# Values estimated by a neural network for real and hypothetical materials (not simulated directly)

Calculations on Sr0.5Ba0.5TiO3/YIn0.5Sc0.5O3, strained to BiScO3 (001) with an ML model of a dielectric-dependent hybrid + SOC (remark: this method failed a lab check) yield a VBO (Ba0.5Sr0.5TiO3 − YSc0.5In0.5O3) of 0.49 eV. With ML-DFT (r2SCAN), we obtain for ordered LiGa0.5Al0.5S2 [I-4] (temperature: 300) a Tr(κ_L)/3 of the isotopically pure material at 300 K (BTE, r2SCAN functional) of 15.1 W/m-K. Calculations on cesium chromium chloride (CsCrCl3) [C2/c] with ML-r²SCAN+U+rVV10 and HSE06 yield an optical permittivity ε_opt of 2.94. Calculations on potassium cadmium aluminum selenide (KCdAlSe3) [C2221] with an ML model of an optimally tuned hybrid with spin-orbit coupling yield an estimated energy band gap of 3.64 eV. With ML-r²SCAN+rVV10, we obtain for calcium magnesium copper arsenide (Ca3Mg2Cu2As4) [P-3m1] a ΔE_f of -1.01 eV per atom. With ML-r²SCAN+rVV10, we obtain for a (10-11) slab of Sb4PoTe2 [R-3m] a WF of 4.52 eV. Calculations on amorphous Fe–Nb–Si (59 at.% Fe, 26 at.% Nb and 15 at.% Si) with ML-DFT (r2SCAN) (remark: a learned potential made the glass) yield a mass density (ρ) of 7.55 g/cm³. With an ML model of a learned potential, we obtain for amorphous Si-Ta-O-N (cation ratio Si:Ta = 70:30, N/(N+O) = 0.31) a mass density (ρ) of 4.20 g/cm³.